Predictions of a model fitted to DFT (not calculations)

Calculations on a-(SiO2)0.936(Y2O3)0.064 with ML-r²SCAN (remark: a learned potential made the glass) yield a formation energy of -3.01 eV/atom.
Calculations on MgSiSrON glass (23.7 at.% Mg, 14.9 at.% Si, 5.3 at.% Sr, 51.1 at.% O and 5.1 at.% N) with ML-r²SCAN (remark: a learned potential made the glass) yield a formation energy of -2.80 eV/atom.
Calculations on amorphous Sb26Te74 with ML-r2SCAN+D3 (remark: a learned potential made the glass) yield a formation energy of 0.03 eV/atom.
With ML-r²SCAN, we obtain for amorphous Sb69Al22Y9 oxide (remark: a learned potential made the glass) a formation energy of -2.19 eV/atom.
Calculations on a-Si0.77Mg0.18Y0.05O1.35N0.296 with ML-r²SCAN (remark: a learned potential made the glass) yield a formation energy of -2.57 eV/atom.
Calculations on amorphous Al88Mg12 oxynitride with 9% N with ML-r²SCAN (remark: a learned potential made the glass) yield a formation energy of -2.88 eV/atom.
Calculations on amorphous Si46Ta42Sc12 oxide with ML-r²SCAN (remark: a learned potential made the glass) yield a formation energy of -3.01 eV/atom.
Calculations on a-Ge22As12S66 with ML-r2SCAN+D3 (remark: a learned potential made the glass) yield a formation energy of -0.20 eV/atom.
With ML-r2SCAN+D3, we obtain for a-Ge19As45Te17S19 (remark: a learned potential made the glass) a formation energy of 0.03 eV/atom.
With ML-r2SCAN+D3, we obtain for a-Ge3Sb10Se48S39 (remark: a learned potential made the glass) a formation energy of 0.03 eV/atom.
With ML-r2SCAN+D3, we obtain for a-Si6As10Te67Se17 (remark: a learned potential made the glass) a formation energy of 0.05 eV/atom.
Calculations on a-Ge27As69Se4 with ML-r2SCAN+D3 (remark: a learned potential made the glass) yield a formation energy of 0.01 eV/atom.
With ML-r2SCAN+D3, we obtain for a-Ge38Si5Se57 (remark: a learned potential made the glass) a formation energy of -0.20 eV/atom.
With ML-r2SCAN+D3, we obtain for amorphous Ge32Sb21Te35Se12 (remark: a learned potential made the glass) a formation energy of 0.02 eV/atom.
Calculations on amorphous Si39Ta36Y20Sc5 oxynitride with 40% N with ML-r²SCAN (remark: a learned potential made the glass) yield a formation energy of -2.32 eV/atom.
With ML-r²SCAN, we obtain for a-Si0.56Sc0.29Ti0.15O1.693N0.108 (remark: a learned potential made the glass) a formation energy of -3.02 eV/atom.
Calculations on a-Ge20Sb17Se63 with ML-r2SCAN+D3 (remark: a learned potential made the glass) yield a formation energy of -0.19 eV/atom.
Calculations on a-Ge15As23Te53S9 with ML-r2SCAN+D3 (remark: a learned potential made the glass) yield a formation energy of 0.06 eV/atom.
Calculations on amorphous As55Al38Y7 oxide with ML-r²SCAN (remark: a learned potential made the glass) yield a formation energy of -2.49 eV/atom.
Calculations on a-Si51Se49 with ML-r2SCAN+D3 (remark: a learned potential made the glass) yield a formation energy of -0.29 eV/atom.
Calculations on a-Ga28Ge34S38 with ML-r2SCAN+D3 (remark: a learned potential made the glass) yield a formation energy of -0.34 eV/atom.
Calculations on SiAlTiON glass (24.9 at.% Si, 9.2 at.% Al, 1.4 at.% Ti, 60.6 at.% O and 3.9 at.% N) with ML-r²SCAN (remark: a learned potential made the glass) yield a formation energy of -2.82 eV/atom.
Calculations on a-Ga11Te27Se46S16 with ML-r2SCAN+D3 (remark: a learned potential made the glass) yield a formation energy of -0.10 eV/atom.
Calculations on amorphous Ge35Ga12Se53 with ML-r2SCAN+D3 (remark: a learned potential made the glass) yield a formation energy of -0.25 eV/atom.
Calculations on amorphous Se71Al21La8 oxynitride with 22% N with ML-r²SCAN (remark: a learned potential made the glass) yield a formation energy of -1.72 eV/atom.
Calculations on a-(GeO2)0.94(SrO)0.06 with ML-r²SCAN (remark: a learned potential made the glass) yield a formation energy of -2.16 eV/atom.
With ML-r²SCAN, we obtain for amorphous Si73Sc22Ti5 oxynitride with 6% N (remark: a learned potential made the glass) a formation energy of -2.94 eV/atom.
Calculations on a-Si0.8Mg0.16Ti0.04O1.271N0.38 with ML-r²SCAN (remark: a learned potential made the glass) yield a formation energy of -2.43 eV/atom.
Calculations on amorphous Se62La38 oxide with ML-r²SCAN (remark: a learned potential made the glass) yield a formation energy of -2.25 eV/atom.
With ML-r2SCAN+D3, we obtain for a-Ga32As47S21 (remark: a learned potential made the glass) a formation energy of -0.35 eV/atom.
Calculations on a-Si0.47Al0.41Y0.12O1.157N0.386 with ML-r²SCAN (remark: a learned potential made the glass) yield a formation energy of -2.58 eV/atom.
With ML-r2SCAN+D3, we obtain for a-Al9Ge19Te26Se46 (remark: a learned potential made the glass) a formation energy of -0.20 eV/atom.